Machine-learning estimates, not calculations

Crystal & Case & Functional & Binding energy (neutral defects, energy released on pairing) [eV] \\
\hline
4H-carborundum & O-Zn pair ($\mathrm{O_{i}}$–$\mathrm{Zn_{Si}}$) & ML-estimated HSE06 & 1.44 \\